Approximate values: calculated results with some random noise added.

The value we adopt for the approximate r2SCAN (Ansatz, on a learned potential's structure, grain ang: 16, mesh ang: 40, relaxed ang: 10) mean segregation energy ΔE<sub>seg</sub> per point defect of the W Σ3(112) grain boundary with Si substituted at the tight site is about -0.13 eV.
The approximate r2SCAN+rVV10 with HSE06 band edges functional places the p-type Schottky barrier height for α-Al (111) on B1 CdO (100) (remark: this method failed a lab check: a barrier's change between two metals on one substrate) at 2.51 eV.
Here the E<sub>b</sub> (neutral defects, positive means attraction) for the Y<sub>Zr</sub>–Si<sub>Zr</sub> pair in m-ZrO<sub>2</sub> is given by approximate HSE06 as about 0.67 eV.
[approximate HSE06] The three-dimensional migration energy for Hf hopping between interstitial positions in tetragonal SrTiO<sub>3</sub> (I4/mcm, tetragonal, tetragonal, 3+ charge state, unpaired electrons: 1) is 2.8 eV.
